Within ML-r2SCAN, monoclinic Li$_3$Tl$_3$BiSbS$_6$ [C2/m] is found to have a frequency of the highest phonon mode of 407 cm⁻¹. LuRhS2Br2 [Pmm2] was studied in ML-r²SCAN+rVV10, where its hole DOS mass m$_{dh}$ equals 1.61 m_e. rhombohedral Mg$_2$Sc$_3$AlS$_8$ [R$\bar{3}$m] was studied in ML-r2SCAN, where its hole Fröhlich coupling constant equals 1.72. trigonal PdAuPb$_2$ [P$\bar{3}$m1] was studied in ML-r2SCAN, where its largest principal value of ω$_p$ equals 6.87 eV. Within ML-r²SCAN + spin-orbit coupling, KMgVO4 [Pnma] is found to have a SOC-induced spin-splitting parameter α (conduction band) of 0.0000 eV Å. Within ML-r²SCAN+rVV10 and r²SCAN, tetragonal Ga$_2$SeS$_4$ [I4/m] is found to have a hole Fröhlich coupling constant of 1.68. Within ML-r2SCAN, Ca2CB2O7 [P-421m] is found to have a maximum g$_{33}$ over all directions of 25 mV m/N. P63/mmc TaS2(0001) on Imma CaB7(001) was studied in ML-r²SCAN+rVV10, where its interface dipole equals 2.33 eV.